Predictions of a model fitted to DFT for materials that may not exist (not calculations):

Compound	Space group	Case	Method	Remark	Result
Cu6RaP4	P-6m2	-	ML-DFT (r2SCAN)	-	shear modulus G 36.7 GPa
amorphous SiO2/HfO2 gate stack with 75% Sn–25% B oxide dipole layer	-	-	ML-DFT (r2SCAN)	a learned potential made the glass; this method failed a lab check; the HfO2 is largely crystalline	ΔVT -0.041 V
AlIrCoCu	P21/c	-	ML-DFT (r2SCAN)	-	shear modulus G 82 GPa
In5Pt3	P4/nmm	(101) surface	ML-RPBE	-	energy of hydrogen adsorption with the revised Perdew–Burke–Ernzerhof (RPBE) functional 0.00 eV
RbLuSeO3Cl2	P-1	(001) surface, from the bulk band edges	ML-hybrid DFT (HSE06)	-	ionization potential (IP) 7.60 eV
RbAlMo2O8	P-3m1	-	ML-hybrid DFT (HSE06)	-	estimated VBM–CBM gap 5.54 eV
Co2AlTi6	Cmcm	(131) surface	an ML model of the study of adsorption in HSE06 (starting from r²SCAN+rVV10's structures)	-	ΔE_ads(CO) at the HSE06 level -3.21 eV
Sr6Ca9Y4Ti6	Ibam	-	ML-DFT (r2SCAN)	-	E_f 0.16 eV atom⁻¹
NaTlSe2	Cc	-	ML-r²SCAN+rVV10	-	estimated VBM–CBM gap 0.90 eV
cubic ScF3(100) covered by hexagonal Tb(0001)	-	-	ML-r²SCAN+rVV10	this method failed a lab check	work of separation per unit area 1.30 J/m²
GaMn2B2	Pmma	neutral vacant Mn site (Va_Mn), Mn-rich regime	ML-DFT (r2SCAN)	-	E_form 1.60 eV
Ni3CdO4	P212121	-	ML-r²SCAN+U	-	E_f -1.16 eV atom⁻¹
GaSiAsTe	P3m1	neutral Te vacancy, Te-rich	ML-r²SCAN+rVV10	-	E_form 2.37 eV
RhZn2La2	P-4m2	(112) surface	an ML model of the study of adsorption in HSE06 (starting from r²SCAN's structures)	-	E_ads(H) from HSE06 -0.70 eV
orthorhombic KAuO2(011) on cubic ZnGa2O4(110), fit 2	-	-	ML-r²SCAN+rVV10 with HSE06 band edges	-	valence band offset of KAuO2 with respect to ZnGa2O4 0.92 eV
FeGdON	Pca21	-	ML-DFT (r2SCAN)	-	static k value 17.6
cubic Pt(111) covered by hexagonal Re(10-10)	-	-	ML-r²SCAN+rVV10	this method failed a lab check	work of separation per unit area 5.48 J/m²
amorphous Ta45Si44P11 oxide	-	-	ML-r²SCAN+rVV10	a learned potential made the glass	density (d) 4.64 g/cm3
InBePO4	Cm	(131) surface, from the bulk band edges	ML-hybrid DFT (HSE06)	-	ionization potential (IP) 6.29 eV
BaCl2O8	R-3	at T = 300 K	ML-r²SCAN+rVV10	-	κL (isotopically pure) 1.25 W/m·K
ErKS2	R-3m	(10-14) surface	ML-r²SCAN+rVV10	4f levels left out	ionization potential (IP) 5.00 eV
ZrBa3F10	Cmcm	F self-interstitial (F_i)	ML-r²SCAN with HSE06 band edges	further charges may be stable	(0/-) acceptor level above the valence band 2.13 eV
Cmcm Sr2Ta2O7(010) on Fd-3m Ag2MoO4(110)	-	-	ML-r²SCAN+rVV10 with HSE06 band edges	-	valence band offset of Sr2Ta2O7 with respect to Ag2MoO4 -1.30 eV
CsB18N21	Pm	-	ML-hybrid DFT (HSE06)	-	estimated VBM–CBM gap 4.72 eV